Surrogate-model predictions

{"formula": "hexagonal BN", "case": "complex formed by a tin atom occupying a boron lattice site and a zinc atom occupying a boron lattice site", "xc": "surrogate HSE06 hybrid DFT", "binding energy of the complex for neutral pair from neutral constituents (energy cost of separating the pair) [eV]": 3.16}
{"formula": "cubic yttrium oxide", "case": "vanadium interstitial paired with the Li interstitial", "xc": "estimated HSE06 hybrid DFT", "binding energy of the complex for neutral pair from neutral constituents (energy cost of separating the pair) [eV]": 0.73}
{"formula": "zircon (ZrSiO4)", "case": "vacancy-B pair (V_O–B_Si)", "xc": "estimated HSE06 hybrid DFT", "remark": "shallow levels aren't counted", "E(0/-) - E_VBM [eV]": 4.85}
{"formula": "α-quartz silica", "sg": "P3221", "case": "Y-As pair (Y_Si–As_Si)", "xc": "ML-HSE06 hybrid DFT", "remark": "shallow levels aren't counted", "E(+/0) - E_VBM [eV]": 1.12}
{"formula": "rock-salt magnesium oxide", "sg": "Fm-3m", "case": "migration of the N interstitial, charge state +3", "xc": "ML-r2SCAN meta-GGA", "migration barrier [eV]": 1.34}
{"formula": "beta-silicon nitride", "case": "H-As pair (H_i–As_Si)", "xc": "ML-estimated HSE06 hybrid DFT", "binding energy of the complex for (As_Si-H_i) (q = +2) formed from As_Si (q = +1) + H_i (q = +1) (energy cost of separating the pair) [eV]": -0.75}
{"formula": "fluorite-type nickel disilicide", "sg": "Fm-3m", "case": "diffusion of the Sn_Ni-V_Ni complex", "xc": "ML-estimated r2SCAN meta-GGA", "migration barrier [eV]": 3.54}
{"formula": "θ-Al2O3", "sg": "C2/m", "case": "W on Al's site next to a vacancy of Al", "xc": "ML-HSE06 hybrid DFT", "remark": "shallow levels aren't counted", "E(2-/3-) - E_VBM [eV]": 5.93}
{"formula": "4H-SiC", "sg": "P63mc", "case": "Be on C's site next to Cl on C's site", "xc": "ML-predicted HSE06 hybrid DFT", "binding energy of the complex for (Be_C-Cl_C) (q = -1) formed from Be_C (q = -2) + Cl_C (q = +1) (energy cost of separating the pair) [eV]": 1.65}
{"formula": "HfO2", "sg": "Pca21", "case": "C on O's site next to W on Hf's site", "xc": "ML-HSE06 hybrid DFT", "binding energy of the complex for EF at midgap (energy cost of separating the pair) [eV]": 2.72}
{"formula": "monoclinic zirconia", "case": "Sc-As pair (Sc_Zr–As_Zr)", "xc": "ML-predicted HSE06 hybrid DFT", "binding energy of the complex for (As_Zr-Sc_Zr) (q = -4) formed from As_Zr (q = -3) + Sc_Zr (q = -1) (energy cost of separating the pair) [eV]": -0.35}
{"formula": "diamond cubic silicon", "case": "vacancy-Ag pair (V_Si–Ag_Si)", "xc": "ML-estimated HSE06 hybrid DFT", "binding energy of the complex for neutral pair from neutral constituents (energy cost of separating the pair) [eV]": 3.02}